Predictions of a model fitted to DFT for possibly hypothetical materials

[ML-r²SCAN] lambda-BO₃Sm: static permittivity = 12.4
[ML-r²SCAN, quasi-harmonic to first order] Ba3Mg4Zn4Co3Si8 (Pmc21): mean linear thermal expansion at 300 K by r2SCAN = 14.0 10⁻⁶/K